# Neural-network predictions

When BAs(111)B (F-43m) on a Ba3Nb2O8(0001) (R-3m) substrate is calculated with ML-r²SCAN+rVV10 with HSE06 band edges, the valence band offset of BAs with respect to Ba3Nb2O8 is 3.38 eV.